Neural-network predictions for known or invented materials (not simulated directly)

Crystal	Method	Remark	Threshold shift [V]
amorphous SiO₂/HfO₂ stack with an oxide layer whose cations are 75% zirconium and 25% protactinium	ML-r2SCAN	a learned potential made the glass; this method failed a lab check; the HfO2 is largely crystalline	-0.096
amorphous SiO2/HfO2 with an oxide layer of 50% Nb and 50% La	ML-r2SCAN	a learned potential made the glass; this method failed a lab check; the HfO2 is largely crystalline	-0.374
amorphous SiO₂/HfO₂ stack with an oxide layer whose cations are 75% thorium and 25% gadolinium	ML-r2SCAN	a learned potential made the glass; this method failed a lab check; the HfO2 is largely crystalline	-0.398
amorphous SiO₂/HfO₂ stack with an oxide layer whose cations are 50% cesium and 50% scandium	ML-r2SCAN	a learned potential made the glass; this method failed a lab check; the HfO2 is largely crystalline	-1.089
amorphous SiO₂/HfO₂ stack with an oxide layer whose cations are 50% calcium and 50% tungsten	ML-r2SCAN	a learned potential made the glass; this method failed a lab check; the HfO2 is largely crystalline	-0.493
amorphous SiO₂/HfO₂ stack with an oxide layer whose cations are 75% scandium and 25% cerium	ML-r2SCAN	a learned potential made the glass; this method failed a lab check; the HfO2 is largely crystalline	-0.304
amorphous SiO2/HfO2 with an oxide layer of 75% Ga and 25% Pr	ML-r2SCAN	a learned potential made the glass; this method failed a lab check; the HfO2 is largely crystalline	-0.135
amorphous SiO2/HfO2 with an oxide layer of 75% Ba and 25% Cs	ML-r2SCAN	a learned potential made the glass; this method failed a lab check; the HfO2 is largely crystalline	-1.566
amorphous SiO₂/HfO₂ stack with an oxide layer whose cations are 50% holmium and 50% tin	ML-r2SCAN	a learned potential made the glass; this method failed a lab check; the HfO2 is largely crystalline	-0.182
amorphous SiO₂/HfO₂ stack with an oxide layer whose cations are 75% phosphorus and 25% silver	ML-r2SCAN	a learned potential made the glass; this method failed a lab check; the HfO2 is largely crystalline	-0.787
amorphous SiO₂/HfO₂ stack with an oxide layer whose cations are 75% beryllium and 25% actinium	ML-r2SCAN	a learned potential made the glass; this method failed a lab check; the HfO2 is largely crystalline	-0.164
amorphous SiO₂/HfO₂ stack with an oxide layer whose cations are 75% barium and 25% titanium	ML-r2SCAN	a learned potential made the glass; this method failed a lab check; the HfO2 is largely crystalline	-1.120